Estimates from a network trained on simulations for known or invented materials.

Compound	Space group	Case	Functional	Remark	EA [eV]
NbLiO₃(010) slab	P1̄	from the bulk band edges	ML-HSE06	-	2.64
CrInO₄F(201̄) slab	C2/m	from the bulk band edges	ML-r²SCAN	-	6.32
Sr5As2OSe	P4/mmm	(001) surface, from the bulk band edges	ML-r2SCAN+rVV10	-	2.21
AlZnAgF₆(101̄2) slab	P3̄1c	from the bulk band edges	ML-HSE06	-	3.58
V2CdGeSe4	I-42m	(103) surface, from the bulk band edges	ML-r2SCAN+rVV10	-	4.29
Fe₂ZnSr₃O₆(001) slab	Pnma	from the bulk band edges	ML-r²SCAN	-	2.10
Mg₂Te₃O₈(001) slab	C2/c	from the bulk band edges	ML-r²SCAN	-	2.04
GaFeY₃S₇(101̄0) slab	P6₃	from the bulk band edges	ML-r²SCAN	-	4.13
K3NaGe2Si2	Pnma	(211) surface, from the bulk band edges	ML-HSE06	-	1.14
HgZn₂SiSe₄(010) slab	Pmn2₁	from the bulk band edges	ML-HSE06	-	4.10
ZnBe₂GeS₄(010) slab	Pmn2₁	from the bulk band edges	ML-r²SCAN	-	3.36
K4CdSb2	R-3m	(10-14) surface, from the bulk band edges	ML-HSE06	-	1.71
K₃Sb₃Te₄Se₅S₃(010) slab	P1	from the bulk band edges	ML-HSE06	-	3.55
MnCrAg₂F₈(1̄11) slab	P1̄	from the bulk band edges	ML-HSE06	-	5.05
V₂Sc₂O₇(010) slab	P1̄	from the bulk band edges	ML-HSE06	-	3.40
Cr₂AuHS₄(202̄1) slab	P6̄m2	from the bulk band edges	ML-r²SCAN	-	4.41
Nd₂S₂Se(0001) slab	P3̄m1	from the bulk band edges	ML-r²SCAN	4f levels left out	4.05
Li4OI2	I4/mmm	(103) surface, from the bulk band edges	ML-HSE06	-	0.82
Pa₄Na₃KO₁₂(301) slab	Im3̄	from the bulk band edges	ML-HSE06	-	1.41
SnSi₂As₄(001) slab	P4̄2m	from the bulk band edges	ML-r2SCAN+rVV10	-	4.68
CaBr₂(101) slab	Pnma	from the bulk band edges	ML-HSE06	-	2.15
Zn₂HfO₇Te(100) slab	P2₁	from the bulk band edges	ML-r²SCAN	-	4.35
PbGeF₆(011̄2) slab	R3̄	from the bulk band edges	ML-r²SCAN	-	3.25
Co₂Mg₃O₆(111̄) slab	C2/c	from the bulk band edges	ML-r2SCAN+U	-	2.93